{"compound": "P63/mmc Nb2GaC(10-10) on Pnma CaZrO3(100)", "method": "ML-r2SCAN+rVV10", "remark": "this method failed a lab check", "work of separation [J/m²]": 1.22}
{"compound": "(100)-oriented Sc8C3As2 surface", "space_group": "#12", "method": "ML-r2SCAN meta-GGA", "work function [eV]": 3.71}